Surrogate-model predictions

At the surrogate r²SCAN+rVV10 level, a film of Al (111) on GaPO₄ (10-10) (remark: this method failed a lab check: work of separation) shows a work of separation of 0.8 J/m². At the surrogate r²SCAN+rVV10 level, a film of ZrB₂ (10-11) on WB₂ (0001) shows a work of separation of 4.8 J/m². According to surrogate r²SCAN+rVV10, Sb (0001) bonded to Ta₂O₅ (110) (B-type pentoxide structure) (remark: this method failed a lab check: a work of adhesion's change between two substrates) has a work of separation of 0.4 J/m². At the surrogate r²SCAN+rVV10 level, Pnma Rb2ZnCl4(001) on P212121 BaGeO3(001) shows a work of separation of 0.4 J/m². At the surrogate r²SCAN+rVV10 level, a film of TmTl (110) on ScAlO₃ (001) (remark: this method failed a lab check: work of separation) shows a work of separation of 2 J/m². At the surrogate r²SCAN+rVV10 level, a film of ZnSnAs₂ (100) on SrS (100) shows a work of separation of 0.6 J/m². According to surrogate r²SCAN+rVV10, a film of NaCl (110) on ZrGeTe₄ (010) has a work of separation of 0.2 J/m². At the surrogate r²SCAN+rVV10 level, a film of AlGaN₂ (010) [wurtzite (10-10)] on SrCaSi (100) shows a work of separation of 1.8 J/m².